Values estimated by a neural network for possibly hypothetical materials:

ML-r²SCAN gives trigonal Cr$_{3}$Ta$_{2}$V$_{4}$ (P$\bar{3}$m1) a C33 of 241 GPa. ML-r²SCAN predicts that tetragonal ordered Ta$_{0.5}$Nb$_{0.5}$W$_{3}$ (P4/mmm) has a C33 of 483 GPa. ML-r²SCAN predicts that orthorhombic BaMg$_{4}$Y (Imm2) has a C33 of 52 GPa. ML-r²SCAN gives monoclinic CKN$_{4}$O$_{2}$ (C2/c) a C33 of 38 GPa. ML-r2SCAN+rVV10 predicts that orthorhombic Br$_{3}$EuRb (Pnma) has a C33 of 28 GPa. ML-r²SCAN gives orthorhombic CaLaSi$_{4}$ (Imm2) a C33 of 130 GPa. ML-r2SCAN+rVV10 gives BaSrSnTe2S2 (P21/c) a C33 of 54 GPa. ML-r²SCAN gives orthorhombic Cu$_{4}$Ir$_{3}$Zn$_{4}$ (Immm) a C33 of 250 GPa. ML-r²SCAN gives RbTa(VO4)2 (C2/m) a C33 of 47 GPa. ML-r2SCAN+rVV10 gives rhombohedral GeNbS (R$\bar{3}$m) a C33 of 87 GPa. ML-r2SCAN+rVV10 predicts that tetragonal HgI$_{2}$ (P4$_{2}$/nmc) has a C33 of 20 GPa. ML-r²SCAN predicts that tetragonal Al$_{2}$BNi$_{2}$Y (P4/mmm) has a C33 of 236 GPa. ML-r²SCAN gives orthorhombic Co$_{8}$Ga$_{5}$Zn$_{3}$ (Pmc2$_{1}$) a C33 of 269 GPa. ML-r²SCAN predicts that orthorhombic LaS$_{12}$Tm$_{6}$V (Amm2) has a C33 of 133 GPa. ML-r²SCAN gives triclinic Ga$_{2}$O$_{6}$TiZn (P1) a C33 of 278 GPa. ML-r²SCAN predicts that VCr3Mo2W18 (P63/mmc) has a C33 of 519 GPa.